Neural-network predictions for real and hypothetical materials:

Calculations on a C substitutional on As (C_As) in calcium copper zinc arsenide (Ca3Cu2Zn2As4) in #164 with ML-HSE (remark: further charges may be stable) yield an acceptor level (-/0) above E_v of 0.00 eV.